Estimated by a model fitted to DFT

With estimated r2SCAN+rVV10, we obtain for iron borate (10-14) [R-3c] on a rubidium chloride (100) [Fm-3m] substrate a work of separation (WoS) of 0.41 J/m².
With estimated r2SCAN+rVV10, we obtain for P63mc MoN(10-10) on Pm-3m KZnF3(100) (remark: this method failed a lab check: work of separation) a work of separation (WoS) of 1.61 J/m².
Calculations on rhodium(111) [Fm-3m] on a lead bromide (001) [Pnma] substrate with estimated r2SCAN+rVV10 (remark: this method failed a lab check: work of separation) yield a work of separation (WoS) of 1 J/m².
With estimated r2SCAN+rVV10, we obtain for iridium(100) [Fm-3m] on a magnesium bromide (0001) [P-3m1] substrate (remark: this method failed a lab check: work of separation) a work of separation (WoS) of 0.35 J/m².
Calculations on Fm-3m Fe3Si(110) on I41/amd BaCu2O2(100) with estimated r2SCAN+rVV10 (remark: this method failed a lab check: work of separation) yield a work of separation (WoS) of 1.58 J/m².
Calculations on Ta3B2(110) [P4/mbm] on a tungsten(110) [Im-3m] substrate with estimated r2SCAN+rVV10 yield a work of separation (WoS) of 7.18 J/m².
Calculations on rubidium selenide (110) [Fm-3m] on a ScAuSn(110) [F-43m] substrate with estimated r2SCAN+rVV10 yield a work of separation (WoS) of 0.89 J/m².
With estimated r2SCAN+rVV10, we obtain for Pm-3m SrMg(111) on Cmcm SrSn(001) a work of separation (WoS) of 1.18 J/m².
Calculations on dinickel germanide (001) [Pnma] on a molybdenum mononitride (11-20) [P63mc] substrate with estimated r2SCAN+rVV10 yield a work of separation (WoS) of 3.7 J/m².
Calculations on ThGe(100) [Fm-3m] on a tantalum nitride (11-20) [P-6m2] substrate with estimated r2SCAN+rVV10 yield a work of separation (WoS) of 2.9 J/m².
With estimated r2SCAN+rVV10, we obtain for molybdenum digermanide (101) [Pnma] on a cesium zirconium chloride (100) [Fm-3m] substrate (remark: this method failed a lab check: work of separation) a work of separation (WoS) of 0.34 J/m².
Calculations on platinum(111)/zirconium carbide (001) (rock salt structure) with estimated r2SCAN+rVV10 (remark: this method has passed no lab check, and failed one on pairs that react) yield an interfacial cleavage energy of 3.39 J/m².
With estimated r2SCAN+rVV10, we obtain for LuMg(100) [Pm-3m] on a CoPt(101) [P4/mmm] substrate a work of separation (WoS) of 4.01 J/m².
Calculations on nickel ferrite (100) [Imma] [spinel (110)] on a copper(I) iodide (100) [F-43m] substrate with estimated r2SCAN+rVV10 yield a work of separation (WoS) of 0.66 J/m².
Calculations on gallium(100) [Cmce] on a rhenium(10-10) [P63/mmc] substrate with estimated r2SCAN+rVV10 yield a work of separation (WoS) of 3.36 J/m².
With estimated r2SCAN+rVV10, we obtain for CuPd(110)/TiSi-ended pentatitanium trisilicide (10−11) (Mn5Si3 structure) (remark: this method has passed no lab check, and failed one on pairs that react) an interfacial cleavage energy of 3.78 J/m².